Approximate values: calculated results with some random noise added.

The ΔE_v (Al0.6875Ga0.3125N relative to Al0.8125Ga0.1875N) obtained with approximate HSE06 + spin-orbit coupling for the AlxGa1−xN (x = 0.6875)/AlxGa1−xN (x = 0.8125) heterojunction on a (0001) GaN substrate (remark: this method failed a lab check: barrier for holes) is about -0.07 eV.
With approximate HSE, the transition level ε(2+/+) measured down from the CBM for the carbon-gallium pair (CAl–GaAl) in α-alumina is 7.91 eV.
The entry for the IrF3(11-20)/Mg3Sb2(10-11) interface records the approximate r2SCAN+rVV10 interfacial work of separation as 2.9 J/m².
The approximate r2SCAN+rVV10 with HSE06 band edges value of the ΔE_v (CdCl2 relative to LaOCl) for a LaOCl/CdCl2 van der Waals heterostructure (remark: this method failed a lab check: barrier for holes) is about -1.15 eV.
For the p-type barrier height of the AlGaN2(10-10)/NbIr3 interface (remark: this method failed its lab check), approximate r2SCAN with HSE06 band edges yields about 2.40 eV.
For the ΔE_c (GaP0.5625Sb0.4375 relative to Zn0.5625Cd0.4375S) of the ZnxCd1−xS (x = 0.5625)/GaP1−xSbx (x = 0.4375) heterojunction on a (110) GaAs substrate (remark: this method failed a lab check: barrier for electrons), approximate HSE06 + spin-orbit coupling yields 0.26 eV.
As for the phosphorus-antimony pair (PGe–SbGe) in germanium (Ge), the transition level ε(2+/0) measured down from the CBM with approximate HSE comes out at 0.44 eV.
Within approximate HSE, the pairing energy (neutral defects, positive if bound) for the silver-fluorine pair (AgZn–FO) in zinc oxide (ZnO) comes to 2.1 eV.
For a system consisting of diffusion of oxygen-site nitrogen via oxygen vacancies in beryllium oxide (BeO) (P6_3mc, wurtzite, charge state -1) (remark: At the highest saddle the closed shell isn't the lowest electronic state), the approximate r²SCAN energy barrier for migration within the (0 0 1) plane is about 5.53 eV.
Here the interfacial work of separation for the hexagonal Co(10-11)/Ta(100) interface is given by approximate r2SCAN+rVV10 as 4.86 J/m².
The predicted pairing energy (Ca_Zr′′ + Sc_Zr′ ⇌ (Ca_Zr-Sc_Zr)′′′, positive if bound) for Ca on Zr's site next to Sc on Zr's site in monoclinic ZrO2 (P21/c), using approximate PBE0, is -0.6 eV.
Here the pairing energy (neutral defects, positive if bound) for the sulfur-zinc pair (S_O–Zn_i) in zinc oxide (ZnO) is given by approximate HSE as 0.49 eV.
The pairing energy (neutral defects, positive if bound) that approximate HSE assigns to the selenium-hydrogen pair (Se_As–H_i) in gallium arsenide (GaAs) is 1.65 eV.
The vacancy formation energy (E_vf) that approximate r²SCAN assigns to diffusion of nickel-site ruthenium via nickel vacancies in nickel (Ni) is about 1.10 eV.
For the zirconium-vacancy pair (ZrLa–VO) in hexagonal lanthanum oxide (P-3m1), the approximate HSE transition level ε(+/2−) measured down from the CBM is 0.67 eV.
Density functional theory with approximate r2SCAN+rVV10 with HSE06 band edges puts the ΔE_c (ZrNBr relative to PtSSe) for a ZrNBr/PtSSe van der Waals heterostructure at -0.64 eV.
With exchange and correlation described by approximate HSE, the pairing energy (neutral defects, positive if bound) for the magnesium-nitrogen pair (MgC–NC) in diamond (carbon) is 5.72 eV.
Applied to diffusion of oxygen-site chlorine via oxygen vacancies in zirconium silicate (ZrSiO4) (I4_1/amd, zircon-type, charge state +3), approximate r²SCAN gives the highest transition state energy for dopant hopping as 3.17 eV.
